# Approximate values from a learned model for materials that may not exist (not calculations)

Calculations on amorphous Hf64Y31Co5 oxide with ML-r2SCAN+rVV10 (remark: a learned potential made the glass) yield a volumetric mass density of 8.1 g cm⁻³.
Calculations on amorphous gallium-germanium-selenium (18 at.% Ga, 26 at.% Ge and 56 at.% Se) with ML-r2SCAN+rVV10 (remark: a learned potential made the glass) yield a volumetric mass density of 4.7 g cm⁻³.
With ML-r2SCAN+rVV10, we obtain for amorphous B72As28 oxide (remark: a learned potential made the glass) a volumetric mass density of 2.6 g cm⁻³.
Calculations on amorphous germanium-antimony-selenium (24 at.% Ge, 36 at.% Sb and 40 at.% Se) with ML-r2SCAN+rVV10 (remark: a learned potential made the glass) yield a volumetric mass density of 5.3 g cm⁻³.
With ML-r2SCAN+rVV10, we obtain for a-Al-Zn-Si-O (cation ratio Al:Zn:Si = 63:29:8) (remark: a learned potential made the glass) a volumetric mass density of 3.6 g cm⁻³.
With ML-r2SCAN+rVV10, we obtain for a-Y-W-B-O (cation ratio Y:W:B = 59:24:17) (remark: a learned potential made the glass) a volumetric mass density of 5.5 g cm⁻³.
With ML-r2SCAN+rVV10, we obtain for a-Lu$_{31.4}$Zr$_{11.8}$Bi$_{2.3}$O$_{15.3}$N$_{39.3}$ (remark: a learned potential made the glass) a volumetric mass density of 8.6 g cm⁻³.
Calculations on amorphous tellurium-sulfur (37 at.% Te and 63 at.% S) with ML-r2SCAN+rVV10 (remark: a learned potential made the glass) yield a volumetric mass density of 3.8 g cm⁻³.
With ML-r2SCAN+rVV10, we obtain for a-Al$_{26.7}$Zr$_{15}$O$_{34.4}$N$_{23.9}$ (remark: a learned potential made the glass) a volumetric mass density of 4.2 g cm⁻³.
With ML-r2SCAN+rVV10, we obtain for amorphous gallium-tellurium-selenium (4 at.% Ga, 52 at.% Te and 44 at.% Se) (remark: a learned potential made the glass) a volumetric mass density of 5.2 g cm⁻³.
With ML-r2SCAN+rVV10, we obtain for amorphous La52Si33Cu15 oxide (remark: a learned potential made the glass) a volumetric mass density of 5.2 g cm⁻³.
Calculations on a-(Ti$_{0.79}$Te$_{0.15}$Ge$_{0.06}$)O$_{2}$ with ML-r2SCAN+rVV10 (remark: a learned potential made the glass) yield a volumetric mass density of 4.2 g cm⁻³.